Approximate values: calculated results with some random noise added.

Q: What is the approximate HSE06 hybrid DFT transition level (5+/7+) above E_v for the Nb_Hf–C_O pair in m-HfO₂ (remark: C_O–Nb_Hf(+7) may not be converged; C_O–Nb_Hf(+5) may not be converged)? A: about 2.44 eV.
For As on N's site next to B on Ga's site in wurtzite GaN (P63mc) (remark: As_N–B_Ga(+4) may not be converged), the transition level (2+/4+) above E_v at the approximate r2SCAN meta-GGA level of theory is -0.25 eV.
The approximate r2SCAN meta-GGA data give the acceptor level (1−/0) above E_v for the C_N–C_N pair in aluminum nitride AlN as 0.79 eV.
The approximate r2SCAN meta-GGA number for the double acceptor level (2−/1−) above E_v of Ca on Al's site next to Mg on Al's site in wurtzite AlN (P63mc) is 1.42 eV.
Modelling the Vac_O–Ta_Hf pair in hafnium zirconium oxide HfZrO₄ (Pc, #7, atomically ordered alloy) with approximate HSE06 hybrid DFT, one finds that the transition level (1+/3+) above E_v is about 3.63 eV.
